Compound	Space group	Case	Functional	Remark	Result
Cs6Bi4Te8Se4S3	P-1	-	ML-r²SCAN+rVV10	-	bulk modulus 17.0 GPa
ordered Cs₁.₅Rb₀.₅TlF₃	#12	-	ML-DFT-r2SCAN	-	hole mass 5.7 m_e
Pna21 BiInO3(010) on F-43m BAs(100), fit 2	-	-	ML-r²SCAN+rVV10	this method failed a lab check	work of separation 2.31 J/m²
Dy2 K3 Se1 Te6 Y1	#173	(10-10) facet	ML-DFT-r2SCAN	-	surface energy 0.28 J/m²
Al1 F2 N1 Se1 Si1	#148	-	ML-DFT-r2SCAN	-	mean lattice thermal conductivity with one isotope of each element at 300 K by the Boltzmann equation in r2SCAN 8.3 W/(m K)
Li1 O10 Rb1 W3	#62	diffusion of interstitial Li, ion charge: 1, path: the easiest	ML-HSE06 on a learned potential's paths	-	migration barrier 0.59 eV
Cs5Si10Pd6Au9	Pmm2	-	ML-DFT-r2SCAN	-	predicted band gap 0.00 eV
ErAg2Si2	I4/mmm	-	ML-DFT-r2SCAN	-	resistivity at 300 K 12.0 μΩ cm